{"formula": "amorphous Mg49.8Sc2.6O35.2N12.4", "xc": "ML-DFT (r2SCAN)", "remark": "a learned potential made the glass", "energy of formation [eV per atom]": -2.1}